Properties predicted by machine learning for materials that may not exist (not first-principles results)

thortveitite-structured Sc₂Si₂O₇ (110) with a Ni (001) overlayer
functional: ML-r2SCAN+rVV10 with HSE06 band edges
Ec − EF at the interface: 2.0 eV

rhombohedral trifluoride-structured AlF₃ (101̄0) with a Ba (110) overlayer
functional: ML-r2SCAN+rVV10 with HSE06 band edges
Ec − EF at the interface: 2.0 eV

Na(110) on Al2O3(01−12) (corundum structure)
functional: ML-r2SCAN+rVV10 with HSE06 band edges
Ec − EF at the interface: 2.9 eV

rock salt-structured NaF (001) with a Pb (001) overlayer
functional: ML-r2SCAN+rVV10 with HSE06 band edges
Ec − EF at the interface: 4.1 eV

NiAl(110) on K-ended KMgF3(001) (cubic perovskite structure)
functional: ML-r2SCAN+rVV10 with HSE06 band edges
Ec − EF at the interface: 4.4 eV

lithium metasilicate-structured Li₂SiO₃ (100) with a Pt (001) overlayer
functional: ML-r2SCAN+rVV10 with HSE06 band edges
Ec − EF at the interface: 4.0 eV

orthorhombic perovskite-structured NaTaO₃ (120) with a Ti (0001) overlayer
functional: ML-r2SCAN+rVV10 with HSE06 band edges
Ec − EF at the interface: -0.1 eV

fluorite-structured CaF₂ (110) with a Cu (001) overlayer
functional: ML-r2SCAN+rVV10 with HSE06 band edges
Ec − EF at the interface: 4.2 eV

rock salt-structured SrO (110) with a Tl (0001) overlayer
functional: ML-r2SCAN+rVV10 with HSE06 band edges
Ec − EF at the interface: 1.6 eV

Pt(001) on LiGaO2(010) (β-NaFeO2 structure)
functional: ML-r2SCAN+rVV10 with HSE06 band edges
Ec − EF at the interface: 2.1 eV

Li-terminated γ-LiAlO2-structured LiAlO₂ (101) with a TiAl (101) overlayer
functional: ML-r2SCAN+rVV10 with HSE06 band edges
Ec − EF at the interface: 1.8 eV

rock salt-structured MgO (001) with an Os (0001) overlayer
functional: ML-r2SCAN+rVV10 with HSE06 band edges
Ec − EF at the interface: 4.3 eV